Surrogate-model predictions

compound & space group & case & method & result \\
\hline
4H-SiC & P63mc & complex of carbon in place of one silicon atom and a copper atom occupying a carbon site & ML-predicted HSE06 & binding energy (positive if they attract) (between neutral defects) 2.08 eV \\
θ-Al2O3 & C2/m & complex of carbon at an oxygen site and a hydrogen interstitial & surrogate HSE06 & stabilization energy of the pair in C_O(0) + H_i(+1) → C_O–H_i(+1) 0.75 eV \\
monoclinic ZrO2 & P21/c & Be substituting for Zr and Al occupying one Zr site side by side & ML-predicted HSE06 & binding energy (positive if they attract) (Al_Zr(-1) + Be_Zr(0) → Al_Zr–Be_Zr(-1)) 1.04 eV \\
ceria (CeO2) & - & Na on Ce's site next to P on O's site & ML-estimated HSE06 & charge-neutral pair binding energy 5.14 eV \\
anatase (TiO2) & - & Ga at a site normally held by Ti and substitutional C on the O site side by side & surrogate HSE06 & binding energy for E_F pinned at the conduction band's bottom 0 eV \\
alpha-SnO & - & Ga_Sn-Cu_i complex & estimated HSE06 & pair binding energy (Ga_Sn(-1) + Cu_i(+1) → Ga_Sn–Cu_i(0)) 0.51 eV \\
monoclinic HfO2 & P21/c & Al on Hf's site next to interstitial O & ML-estimated HSE06 & neutral-state association energy 1.27 eV \\
zinc-blende GaSb & - & tantalum replacing a gallium atom next to zinc in place of one gallium atom & ML-predicted HSE06 & binding energy for E_F pinned at mid-gap 0.01 eV \\
α-quartz SiO2 & - & Nb at a site normally held by Si directly beside C substituting for Si & ML-estimated HSE06 & complex binding energy, C_Si(0) + Nb_Si(0) → C_Si–Nb_Si(0) 0.98 eV \\
bixbyite In2O3 & Ia-3 & 1NN complex of the N_O substitutional defect with I on the O sublattice & surrogate HSE06 & neutral binding energy 1.38 eV \\
Hf0.5Zr0.5O2 in hafnia's polar orthorhombic form, with Hf and Zr in alternate (001) planes & - & As at a site normally held by Zr adjacent to one Ag atom in place of a host Hf atom & ML-estimated HSE06 & binding energy of the -1 complex 0.78 eV \\
zinc-blende GaAs & - & O in place of one As atom next to P replacing an As atom & estimated HSE06 & binding energy (positive if they attract) (O_As(-1) + P_As(0) → O_As–P_As(-1)) 0.26 eV \\